| crystal | space group | system | functional | remark | result |
|---|---|---|---|---|---|
| NbRhZn | P-62m | - | ML-r²SCAN | - | resistivity × MFP, worst axis 17 ×10⁻¹⁶ Ω m² |
| LiMg2InSe4 | I-42m | - | ML-r2SCAN+rVV10 | - | DOS effective mass m*_DOS (holes) 2.8 m₀ |
| γ-Ca₂GeO₄ | - | B_Ca, in the growth environment that most promotes this defect | ML-r2SCAN with HSE06 band edges | further charges may be stable | ΔEf(q = -1) with the Fermi energy at the VBM 7.3 eV |
| Ir(001) on TiC(001) (rock salt structure) | - | - | ML-r2SCAN+rVV10 | - | interlayer distance at the interface 1.6 Å |
| Eu₅CuBi₃ | P6₃/mcm | - | ML-r2SCAN+rVV10 | - | Debye temperature from the first moment of the phonon density of states 152 K |
| TiSi₂Ge₂PbO₁₂ | P4₂/mnm | - | ML-r²SCAN | - | vibrational Helmholtz free energy at 200 K 78 meV per atom |
| Hf15ZrAl4O3 | I-4 | - | ML-r²SCAN | - | reflectance at the local minimum of the reflection spectrum 48 % |
| SiOF₂ | P2/m | - | ML-r²SCAN | - | energy difference between the first and second conduction bands 1.9 eV |
| KSbClF₃ | Pbca | - | ML-r²SCAN | - | DOS-weighted average phonon frequency ωav 200 cm-1 |
| Na₃TaNb₂O₆ | P-6m2 | - | ML-HSE | - | predicted direct band gap 2.2 eV |
| Y₂CoNi₃P₄ | P-4m2 | - | ML-r²SCAN | - | Debye temp. 479 K |
| BiOSi | I4/mmm | - | ML-r²SCAN | - | formation enthalpy with spin-orbit coupling -1.0 eV per atom |
| Na₂US₂Se₂ | C2/m | - | ML-r2SCAN shifted to the HSE06 gap | - | predicted absorption onset relative to the band gap 0.14 eV |
| YIn2Al3O9 | P-3m1 | - | ML-r²SCAN | - | Young's modulus 257 GPa |
| K₃OAt | P6₃/mmc | - | ML-r2SCAN+rVV10 | - | formation enthalpy with spin-orbit coupling -1.3 eV per atom |
| Cs2LiVO4 | Fddd | - | ML-r2SCAN+U shifted to the HSE06 gap | - | nc(589 nm) 1.8 |
| Bi₅O₄ | P2₁/c | - | ML-r²SCAN | - | DOS(EF) 0.11 per eV per atom |
| Y₃PdPtAuIr₃ | P-6 | - | ML-r²SCAN | - | average sound velocity 2.3 km s⁻¹ |
| MoReN₂ | P6₃/mmc | - | ML-r²SCAN | - | volumetric mass density 13 g/cm^3 |
| SrAgTlF₆ | P4₂nm | - | ML-r²SCAN | - | non-SOC r2SCAN band gap 1.3 eV |
| K2MnF6 | P63mc | at 300 K | ML-r2SCAN+U | - | off-diagonal contribution to lattice thermal conductivity in percent 28 |
| Zr₁₂As₃Sb | P4/mmm | - | ML-r2SCAN+rVV10 | - | volume-specific absorption cross-section σ_abs/V of a small sphere in H₂O (400–700 nm) 15 μm²/μm³ |
| Ni9Te8 | P1 | - | ML-r2SCAN+rVV10 | - | formation enthalpy with spin-orbit coupling -0.1 eV per atom |
| Y₅Ga₄Cu₂P₄Se₉ | Immm | - | ML-r²SCAN | - | volume 23 A^3/atom |
| K₆SeBr₄ | P4/mnc | - | ML-r2SCAN+rVV10 | - | highest longitudinal-optic mode frequency at the Brillouin zone centre 178 cm-1 |
| Zr₃ZnPd₃Pb₂F₂₄ | I4/mmm | - | ML-r2SCAN+U | - | predicted direct band gap 1.8 eV |
| LaRuSnH | Pnma | - | ML-r²SCAN | - | light transmittance τv of a 10 nm layer 28 % |
| Ba₅(AsS₄)₃Cl | P6₃/m | - | ML-r²SCAN | - | largest frequency gap in the phonon band structure 118 cm-1 |
| TaVMo2B4 | Amm2 | - | ML-r²SCAN | - | product of electrical resistivity ρ and carrier mean free path λ 10 ×10⁻¹⁶ Ω m² |
| ZnF₂(110)–Ti(0001) interface | - | - | ML-r2SCAN+rVV10 | this method failed a lab check | adhesion work (no more than twice the surface energy of the metal) 2.0 J m-2 |
| Sr3Pt2In2 | Pbcm | - | ML-r²SCAN | - | density of states at the Fermi level with spin-orbit coupling 0.45 per eV per atom |
| Ba2AuBi | R-3m | - | ML-r2SCAN and r2SCAN+rVV10 | - | ionic dielectric constant 9 |